Estimates, from a fitted model

The ML-estimated point of fusion of barium bromochloride is roughly 1200 kelvins.
The ML-estimated point of fusion of Gd3Hg3Sm2Tl is roughly 1300 kelvins.